Calculated results with some random noise added

Calculations on N on O's site next to a vacancy of O in monoclinic ZrO2 with approximate HSE06 yield a ε(+4/+1) measured down from the conduction band edge of 4.39 eV.
With approximate HSE06, we obtain for the nearest-neighbour pair of La on the Hf sublattice and N occupying one O site in polar orthorhombic HfO2 an energy of the +2/+1 transition below the conduction band bottom of 4.45 eV.
With approximate HSE06, we obtain for yttrium substituting for germanium paired with yttrium substituting for germanium in alpha-quartz GeO2 (remark: Y_Ge–Y_Ge(-2) has rearranged away from the named sites) a charge transition level (0/-2) below the conduction band minimum of 1.99 eV.
Calculations on F occupying one O site next to a single F atom replacing O in wurtzite BeO with approximate HSE06 (remark: F_O–F_O(-3) may not be converged) yield a transition level below conduction band (-2/-3) of 0.89 eV.
Calculations on Hf replacing an In atom paired with a vacancy on the O site in crystalline InGaZnO4, with Ga and Zn ordered in rows with approximate HSE06 yield a transition level below conduction band (+3/+1) of 0.42 eV.
With approximate HSE06, we obtain for a Ge_Al substitution paired with a vacancy on the Al site in wurtzite AlN in P63mc a -1/-2 transition level relative to the CBM (downward) of 3.41 eV.
With approximate HSE06, we obtain for a single S atom replacing C paired with one N atom in an interstitial position at nearest-neighbour distance in 4H-SiC in P63mc a CBM-referenced depth of ε(+1/-1) of -0.13 eV.